Rough figures, taken from calculations and perturbed at random.

For reference, the approximate r2SCAN+rVV10 with HSE06 band edges valence band discontinuity ΔE<sub>v</sub> (positive if higher in HfNCl) for SnSe2 on HfNCl (remark: this method failed a lab check: barrier for holes) is -0.83 eV.
This section concerns Zn in place of Ge or Si at the interface of Si0.75Ge0.25 on Si(001) (1.69×10¹⁴ per cm²) (remark: the alloy is an ordered stand-in), whose ΔE (substituting for Si in Si atomic layer 3, relative to the main interface site) in approximate r2SCAN is about 0.25 eV.
Based on approximate r2SCAN, the upper limit of the migration energy for three-dimensional diffusion for migration of the potassium interstitial in tetragonal tin monoxide (q=+1) is estimated at about 1.39 eV.
The segregation energy at the most favorable site for Li in Ta at 650 K, according to approximate r2SCAN, is about -1.1 eV.
Here the energy at the top of the highest solute-atom jump for diffusion of the Fe<sub>Ga</sub>-V<sub>Ga</sub> complex in gallium antimonide (q=-3, unpaired electrons: 5) is given by approximate r2SCAN as about 0.49 eV.
For wide sample 6 of the Si/amorphous Ti<sub>0.50</sub>Si<sub>0.50</sub> interface with P in place of Si at site 5 of layer 1 (surrounded by 1 Ti and 4 Si), the approximate HSE06 + SOC bulk-to-site segregation energy is -0.5 eV.
For F as an interstitial at the interface of Si0.5Ge0.5 on Ge(001) (1.55×10¹⁴ per cm²) (remark: the alloy is an ordered stand-in), the approximate r2SCAN energy of segregation from the germanium interior to the interface is about -0.20 eV.
For a Σ11(113) grain boundary in Rh with S for its roomy atom, the ΔE<sub>seg</sub> per defect expected from approximate r2SCAN (Ansatz, relaxing) is -0.86 eV.
Property: E<sub>c</sub> − E<sub>F</sub> at the interface; system: a ScPd<sub>3</sub> contact to ZnO (0001) (remark: this method failed its lab check); approximate r2SCAN with HSE06 band edges value: about -0.52 eV.
The predicted solute–vacancy pair binding energy (negative = repulsive) for diffusion of the In<sub>Ag</sub>-V<sub>Ag</sub> complex in silver, using approximate r2SCAN, is about 0.2 eV.
